amorphous Ga57Hf31Zn12 oxide
functional: ML-r2SCAN+rVV10
remark: a learned potential made the glass
density: 6.73 g/cm³

a-Ge$_{0.41}$Sn$_{0.31}$Zn$_{0.28}$O$_{1.72}$
functional: ML-r2SCAN+rVV10
remark: a learned potential made the glass
density: 5.41 g/cm³

amorphous Mo69W19Al6Zr6
functional: ML-r2SCAN
remark: a learned potential made the glass
density: 10.93 g/cm³

amorphous silicon magnesium scandium oxynitride (Si$_{0.69}$Mg$_{0.25}$Sc$_{0.06}$O$_{0.259}$N$_{0.974}$)
functional: ML-r2SCAN+rVV10
remark: a learned potential made the glass
density: 3.01 g/cm³

a-Zr$_{0.55}$Ti$_{0.23}$Ta$_{0.22}$O$_{2.11}$
functional: ML-r2SCAN+rVV10
remark: a learned potential made the glass
density: 5.83 g/cm³

a-Zr$_{0.39}$Lu$_{0.36}$B$_{0.25}$O$_{1.7}$
functional: ML-r2SCAN+rVV10
remark: a learned potential made the glass
density: 6.32 g/cm³

amorphous Fe84B16 oxynitride with 22% N
functional: ML-r2SCAN+rVV10
remark: a learned potential made the glass
density: 4.73 g/cm³

amorphous Zn56Si28Ca16 oxide
functional: ML-r2SCAN+rVV10
remark: a learned potential made the glass
density: 4.07 g/cm³

a-In$_{0.69}$B$_{0.14}$Sn$_{0.13}$Hf$_{0.04}$O$_{1.59}$
functional: ML-r2SCAN+rVV10
remark: a learned potential made the glass
density: 6.54 g/cm³

Ti$_{0.41}$W$_{0.37}$Ta$_{0.22}$ amorphous alloy
functional: ML-r2SCAN
remark: a learned potential made the glass
density: 12.50 g/cm³

amorphous La31Te69
functional: ML-r2SCAN+rVV10
remark: a learned potential made the glass
density: 5.92 g/cm³

amorphous silicon aluminum lanthanum oxynitride (Si$_{0.35}$Al$_{0.33}$La$_{0.32}$O$_{0.67}$N$_{0.67}$)
functional: ML-r2SCAN+rVV10
remark: a learned potential made the glass
density: 4.40 g/cm³

amorphous Ge48Si19Se33
functional: ML-r2SCAN+rVV10
remark: a learned potential made the glass
density: 4.42 g/cm³

a-Mg$_{0.67}$Ta$_{0.33}$O$_{1.5}$
functional: ML-r2SCAN+rVV10
remark: a learned potential made the glass
density: 5.62 g/cm³

amorphous Co71B11Nb18
functional: ML-r2SCAN
remark: a learned potential made the glass
density: 8.65 g/cm³

amorphous Hf62Ti20La18 oxide
functional: ML-r2SCAN+rVV10
remark: a learned potential made the glass
density: 7.82 g/cm³

amorphous Hf67Mo21Ti7Y5 oxide
functional: ML-r2SCAN+rVV10
remark: a learned potential made the glass
density: 7.83 g/cm³

amorphous Pb26Te36Sb38
functional: ML-r2SCAN+rVV10
remark: a learned potential made the glass
density: 6.64 g/cm³

amorphous Cu62Ni25B13
functional: ML-r2SCAN
remark: a learned potential made the glass
density: 8.55 g/cm³

a-Zn$_{0.48}$Al$_{0.29}$In$_{0.23}$O$_{1.26}$
functional: ML-r2SCAN+rVV10
remark: a learned potential made the glass
density: 5.17 g/cm³

Fe$_{0.51}$B$_{0.27}$Ba$_{0.13}$Zr$_{0.09}$ amorphous alloy
functional: ML-r2SCAN
remark: a learned potential made the glass
density: 5.98 g/cm³

amorphous Ga57La21Al19Si3 oxide
functional: ML-r2SCAN+rVV10
remark: a learned potential made the glass
density: 5.01 g/cm³

amorphous 44.3HfO2–17.7Ta2O5–29.1SiO2–8.9Al2O3 (mol%)
functional: ML-r2SCAN+rVV10
remark: a learned potential made the glass
density: 6.44 g/cm³

amorphous Sr50Al30Mo20 oxide
functional: ML-r2SCAN+rVV10
remark: a learned potential made the glass
density: 4.35 g/cm³

a-InGaZnO$_{x}$ (In:Ga:Zn = 58:26:16)
functional: ML-r2SCAN+rVV10
remark: a learned potential made the glass
density: 6.33 g/cm³

a-Zr$_{0.38}$Pb$_{0.35}$Ta$_{0.22}$La$_{0.05}$O$_{1.74}$
functional: ML-r2SCAN+rVV10
remark: a learned potential made the glass
density: 7.10 g/cm³

a-La$_{0.58}$Al$_{0.25}$B$_{0.17}$O$_{x}$
functional: ML-r2SCAN+rVV10
remark: a learned potential made the glass
density: 5.20 g/cm³

amorphous magnesium aluminum oxynitride (Mg$_{0.87}$Al$_{0.13}$O$_{0.128}$N$_{0.625}$)
functional: ML-r2SCAN+rVV10
remark: a learned potential made the glass
density: 2.74 g/cm³

amorphous Si57La32B11 oxide
functional: ML-r2SCAN+rVV10
remark: a learned potential made the glass
density: 3.83 g/cm³

amorphous C55Si45 oxide
functional: ML-r2SCAN+rVV10
remark: a learned potential made the glass
density: 2.45 g/cm³

a-Se$_{0.79}$In$_{0.15}$Sb$_{0.06}$
functional: ML-r2SCAN+rVV10
remark: a learned potential made the glass
density: 4.92 g/cm³

a-Ba$_{0.86}$Zn$_{0.09}$In$_{0.05}$O$_{1.02}$
functional: ML-r2SCAN+rVV10
remark: a learned potential made the glass
density: 5.58 g/cm³